ML estimates for known or invented materials (not calculations):

Within ML-r²SCAN, Bi2GeO5 (Cmc21) is found to have a mean κ_lat at 300 K with no phonon–isotope scattering (r2SCAN phonon BTE) of 1.58 W/(m K).

ErS3Tm (R3m) (T = 300 K) was studied in ML-r2SCAN+rVV10, where its lattice thermal conductivity without isotope scattering equals 8.6 W/(m K).

Within ML-r²SCAN, BaO2Sn (Pmmn) is found to have a mean κ_lat at 300 K with no phonon–isotope scattering (r2SCAN phonon BTE) of 2.92 W/(m K).

Within ML-r2SCAN+rVV10, Al2As3GeNaSr3 (P321) (temperature: 300) is found to have a mean κ_lat at 300 K with no phonon–isotope scattering (r2SCAN phonon BTE) of 2.66 W/(m K).

Within ML-r²SCAN, O7Sb2Sr2 (Cmcm) is found to have a mean κ_lat at 300 K with no phonon–isotope scattering (r2SCAN phonon BTE) of 5.4 W/(m K).

Within ML-r2SCAN+rVV10, Ba4Na2H6RuCl8 (P-1) (at 300 K) is found to have a lattice thermal conductivity without isotope scattering of 1.05 W/(m K).

AlMnNd3S7 (P63) (T = 300 K) was studied in ML-r²SCAN, where its lattice thermal conductivity without isotope scattering equals 1.85 W/(m K).

AsO4Sc (P2/c) (T = 300 K) was studied in ML-r²SCAN, where its lattice thermal conductivity without isotope scattering equals 10.3 W/(m K).

Ge2P3Si (Pnnm) was studied in ML-r²SCAN, where its mean κ_lat at 300 K with no phonon–isotope scattering (r2SCAN phonon BTE) equals 25.9 W/(m K).

In2Nd3Rb3S9 (P1) (T = 300 K) was studied in ML-r2SCAN+rVV10, where its lattice thermal conductivity without isotope scattering equals 0.70 W/(m K).

Within ML-r²SCAN, Gd4Hf2MgO12Zn (P-1) (T = 300 K) is found to have a lattice thermal conductivity without isotope scattering of 2.87 W/(m K).

Within ML-r2SCAN+rVV10, HgTe4Zn3 (I-42m) (T = 300 K) is found to have a lattice thermal conductivity without isotope scattering of 2.90 W/(m K).

Within ML-r²SCAN, Ag2F6Te (Pccn) (temperature: 300) is found to have a mean κ_lat at 300 K with no phonon–isotope scattering (r2SCAN phonon BTE) of 0.56 W/(m K).

Within ML-r²SCAN, Al6O15Y4 (C2/c) (T = 300 K) is found to have a lattice thermal conductivity without isotope scattering of 3.2 W/(m K).

Al2Se4Zn (I41) was studied in ML-r²SCAN, where its mean κ_lat at 300 K with no phonon–isotope scattering (r2SCAN phonon BTE) equals 7.7 W/(m K).

ZrSc2Tl2Pb2Se8 (C2/c) (at 300 K) was studied in ML-r2SCAN+rVV10, where its lattice thermal conductivity without isotope scattering equals 0.77 W/(m K).